Estimates, from a fitted model

# ML-estimated high-frequency dielectric constant; ML-estimated Debye temperature θ_D [K]
Bi0.99Sc0.01AsTeSe2 (R-3m, No. 166), 33.3 184
BBiSe2S, 9.0 172
Pb1.83Zn0.3Ta1.7O6.39, 5.5 301
GeC, 7.3 741
Al0.9In0.1N, 4.34 820
Mo3O22P2Pr6Sn2, 4.12 363
Ge2Sb2S4Se, 11.3 226
SbI2.82Ce0.18, 7.4 112
CsAlTe2, 4.55 115
Ti1.015S1.88Te0.12, 15.4 318
K2Dy2ReBr12, 3.40 120
Li0.94In0.06Cl, 2.94 367
Pb0.89Sn0.11Se, 24.6 173
Sn0.9Ca0.1S, 12.8 233
N0.95Au0.05P0.83, 4.88 495
RuGeS, 18.0 467
MgTe2S5, 7.4 206
ErTaS4, 7.9 240
LaBaAsO, 7.3 243
NiPt3O6, 9.5 356
Ba6Nd1.98La0.02Ti4O17, 4.33 390
YMg2Sn2As5, 12.3 263
K7Mn4F15, 1.97 365